Predictions of a model fitted to DFT for materials that may not exist

Q: What does ML-r²SCAN+U give for AgMgF₃ (space group Cmcm)?
A: The first-moment Debye temperature is 483 K.